Surrogate-model predictions for known or invented materials (not calculations):

Task: estimate the ML-r2SCAN+rVV10 result for orthorhombic RbPaTe3 (Cmcm).
Answer: average electron effective mass 11.1 mₑ

Task: estimate the ML-r2SCAN result for the neutral V_Ni defect in hexagonal TiNiAu2 (P6_3/mmc) (Ni-rich).
Answer: E_form 1.07 eV

Q: What does ML-r2SCAN give for the HfW–HfO2 interface (remark: a learned potential made the glass)?
A: The work of separation with slabs frozen at the interface geometry is 3.71 J/m^2.

Task: estimate the ML-HSE06 + SOC result for an AlGaP (56.25% Al)/GaAsSb (37.5% Sb) heterostructure on a (001) GaAs substrate (remark: this method failed a lab check).
Answer: valence band lineup (Al0.5625Ga0.4375P measured from GaAs0.625Sb0.375) -1.20 eV

Task: estimate the ML-r2SCAN+rVV10 with HSE06 band edges result for a film of LiNbO3 (11-20) on rhombohedral Ga2O3 (0001).
Answer: valence band lineup (LiNbO3 measured from Ga2O3) -0.77 eV

Q: What does ML-r2SCAN with HSE06's shift give for a-Al0.71Hf0.15Si0.14O1.077N0.378 (remark: a learned potential made the glass; this method failed a lab check)?
A: The predicted optical band gap Eg from the Tauc plot is 4.69 eV.

Task: estimate the ML-HSE06 result for SrGd11Mn3ThO24 (P1).
Answer: ΔHf -3.26 eV per atom

Q: What does ML-r2SCAN give for orthorhombic VMo11 (Immm)?
A: The modulus of elasticity in shear is 125 GPa.

Task: estimate the ML-r2SCAN result for Ag4W5O17 (P-1).
Answer: mean κ_lat at room temperature with no phonon–isotope scattering (r2SCAN phonon BTE) 0.89 W/mK

Q: What does ML-r2SCAN+rVV10 give for the (021) face of orthorhombic NaInBr4 (Pbcn)?
A: The specific surface energy is 0.19 J/m^2.

Q: What does ML-r2SCAN+rVV10 give for orthorhombic CsK2Rb2AgSb2 (Fmm2) (temperature: 300)?
A: The mean κ_lat at room temperature with no phonon–isotope scattering (r2SCAN phonon BTE) is 0.44 W/mK.

Task: estimate the ML-HSE06 + SOC result for a Ge/CdMgS (31.25% Cd) heterostructure on a (110) Ge substrate (remark: this method failed a lab check).
Answer: conduction band lineup (Cd0.3125Mg0.6875S measured from Ge) 0.12 eV